# Neural-network predictions for possibly hypothetical materials

| crystal | functional | remark | work of separation [J/m²] |
|---|---|---|---|
| Pmmn Cu3Sn(021) on Fd-3m Ge(100), fit 2 | ML-r2SCAN+rVV10 | this method failed a lab check | 1.7 |
| SrMg (100) on CrB (010) | ML-r2SCAN+rVV10 | this method failed a lab check | 2.8 |
| CuAl (10-1) on hexagonal GaN (10-10) | ML-r2SCAN+rVV10 | this method failed a lab check | 2.3 |
| Ti (0001) on NbSb (100) (Fm-3m) | ML-r2SCAN+rVV10 | this method failed a lab check | 3.2 |
| NbAs2 (20-1) on InGaO3 (0001) | ML-r2SCAN+rVV10 | this method failed a lab check | 1.1 |
| Pt2Si (112) on trigonal La2O3 (0001) | ML-r2SCAN+rVV10 | this method failed a lab check | 1.3 |
| Pm-3n V3Sn(111) on Pm-3m TiTc(111) | ML-r2SCAN+rVV10 | this method failed a lab check | 5.6 |
| cubic SrZrO3 (100) on NaF (100) | ML-r2SCAN+rVV10 | this method failed a lab check | 1.1 |
| TiAl3 (112) on ZrN (100) | ML-r2SCAN+rVV10 | this method failed a lab check | 2.0 |
| LaGa2 (10-12) on SrTe (100) | ML-r2SCAN+rVV10 | this method failed a lab check | 0.9 |
| P-4m2 CdZnTe2(100) [zincblende (110)] on P63/mmc Ti2AlC(0001) | ML-r2SCAN+rVV10 | this method failed a lab check | 2.6 |
| Na2Se (110) on tetragonal BaTiO3 (110) | ML-r2SCAN+rVV10 | this method failed a lab check | 0.9 |
| GaF3 (10-14) on PbS (110), fit 2 | ML-r2SCAN+rVV10 | this method failed a lab check | 0.8 |
| ZrSiO4 (100) on t-HfO2 (001), fit 2 | ML-r2SCAN+rVV10 | this method failed a lab check | 2.0 |
| SrF2 (110) on Ba4Ta2O9 (0001) | ML-r2SCAN+rVV10 | this method failed a lab check | 0.9 |
| LaSb (100) on TbTe (100) | ML-r2SCAN+rVV10 | this method failed a lab check | 0.9 |
| WB2 (0001) on Ca2Ta2O7 (110) | ML-r2SCAN+rVV10 | this method failed a lab check | 1.3 |
| KSmS2 (10-14) on RuTe2 (110), fit 2 | ML-r2SCAN+rVV10 | this method failed a lab check | 0.5 |
| BiI3 (0001) on NiSi2 (110) | ML-r2SCAN+rVV10 | this method failed a lab check | 0.3 |
| Cr5B3 (101) on Sr2TiO4 (001) | ML-r2SCAN+rVV10 | this method failed a lab check | 1.6 |
| F-43m AgI(110) on R-3m NaHF2(01-12) | ML-r2SCAN+rVV10 | this method failed a lab check | 0.1 |
| Pt (100) on CuGaSe2 (110) | ML-r2SCAN+rVV10 | this method failed a lab check | 2.3 |
| Pnma GdScO3(001) on Pm-3m TmAu(110) | ML-r2SCAN+rVV10 | this method failed a lab check | 2.4 |
| trigonal La2O3 (0001) on SnO2 (100) | ML-r2SCAN+rVV10 | this method failed a lab check | 1.4 |